Within ML-r2SCAN+rVV10 with HSE06 band edges, Li_Cd in triclinic Y4AlZnCdSi2Te11 [No. 2] (remark: further charges may be stable) is found to have a charge-state transition level (0/-) referenced to the VBM of 0.28 eV.

Within ML-r2SCAN+rVV10 with HSE06 band edges, F_Se in hexagonal WSeS [No. 187] (remark: further charges may be stable) is found to have a charge-state transition level (0/-) referenced to the VBM of 1.36 eV.